Machine-learning estimates, not calculations

Cu3Au-type NbIr3(100)/sulvanite-type copper vanadium selenide (100) was studied in ML-estimated r2SCAN+rVV10 (remark: this method failed a lab check: work of separation), where its work of separation equals 2.02 J/m². orthorhombic Ti3B4(001)/cubic germanium(110) was studied in ML-estimated r2SCAN+rVV10 (remark: this method failed a lab check: work of separation), where its work of separation equals 2.93 J/m². Within ML-estimated r2SCAN+rVV10, P63/mmc Tb(10-10) on P-3m1 Ni2In3(10-10) is found to have a work of separation of 3.02 J/m². rhombohedral sodium lutetium sulfide (0001)/trigonal tin diselenide (0001) was studied in ML-estimated r2SCAN+rVV10, where its work of separation equals 0.39 J/m².